A fitted model's guesses:

ML-r2SCAN run on Y2RuAl in Fm-3m, cubic finished: shear modulus = 35.7 GPa
ML-r2SCAN+D4 run on GeVS2 in P6_3/mmc, hexagonal finished: shear modulus = 40.2 GPa
ML-r2SCAN+D4 run on Na3Tl2CuMoSe6 in Cmc2_1, orthorhombic finished: shear modulus = 8.0 GPa
ML-r2SCAN+rVV10 run on La3Hf5Pb2Se6S4 in R-3m, rhombohedral finished: shear modulus = 32.2 GPa